Predictions of a model fitted to DFT for real and hypothetical materials (not first-principles results)

Compound & Space group & Method & Remark & Result \\
\hline
amorphous Si0.97K0.03O1.955 & - & ML-r2SCAN+rVV10 & a learned potential made the glass & density ρ 2.22 g/cm³ \\
TiSi2N4 & P4_122 & ML-DD-RSH-CAM with spin-orbit coupling & - & predicted energy gap 1.96 eV \\
Pt(111)/In2Ge2O7(110), lattice match 2 & - & ML-r2SCAN+rVV10 & this method failed a lab check & work of separation per unit area 1.35 J/m² \\
GeSb4S7 & P2_1/m & ML-r2SCAN+rVV10 & - & average electron effective mass 0.39 mₑ \\
amorphous Fe0.6Co0.18Cr0.05B0.17 & - & ML-r²SCAN & a learned potential made the glass; the modulus is about 15% above a fully relaxed glass's & Young's modulus 169 GPa \\
CsKV2H12 (cesium potassium vanadium hydride) & R-3 & ML-r²SCAN & - & electronic dielectric permittivity εel (r2SCAN meta-GGA) 2.98 \\
Ta5WCrC5 (tantalum tungsten chromium carbide) & P4 & ML-r2SCAN, quasi-harmonic to first order & - & mean linear thermal expansion coefficient at 300 K from r2SCAN 5.2 ppm/°C \\
a-Sc0.7Hf0.3O1.65 deposited on GaN & - & ML-r2SCAN with hybrid band edges & a learned potential made the glass; this method failed a lab check & CBO (Sc0.7Hf0.3O1.65 relative to GaN) 1.76 eV \\